Estimates for ideal, clean interfaces

Task: estimate the ML-predicted r2SCAN+rVV10 result for Pm-3m ScRh3(100) on R-3c LaAlO3(01-12) (remark: this method failed a lab check: work of separation).
Answer: work of interfacial separation 1.52 J/m²

Task: estimate the ML-predicted r2SCAN+rVV10 result for anti-Ruddlesden–Popper Ca4Bi2O(001) with a cubic ScN(100) overlayer.
Answer: work of interfacial separation 0.69 J/m²

Task: estimate the ML-predicted r2SCAN+rVV10 result for hexagonal Ba4Ta2O9(0001) with a fcc Pt(111) overlayer (remark: this method failed a lab check: work of separation).
Answer: work of interfacial separation 0.65 J/m²

Q: What does ML-predicted r2SCAN+rVV10 give for cubic Co2MnGa(110) with a L12 ThRh3(110) overlayer?
A: The work of interfacial separation is 4.5 J/m².

Task: estimate the ML-predicted r2SCAN+rVV10 result for chalcopyrite CaGeN2(110) with a hcp Os(10-11) overlayer (remark: this method failed a lab check: work of separation).
Answer: work of interfacial separation 2.64 J/m²

Task: estimate the ML-predicted r2SCAN+rVV10 result for orthorhombic ZrGe2(010) with a hexagonal Hf(0001) overlayer.
Answer: work of interfacial separation 4.45 J/m²

Task: estimate the ML-predicted r2SCAN+rVV10 result for C2/m NbSb2(10-1) on Fd-3m LaRh2(111).
Answer: work of interfacial separation 2.24 J/m²

Q: What does ML-predicted r2SCAN+rVV10 give for rhombohedral Ba3Nb2O8(0001) with a rhombohedral ZrCl2(0001) overlayer?
A: The work of interfacial separation is 0.19 J/m².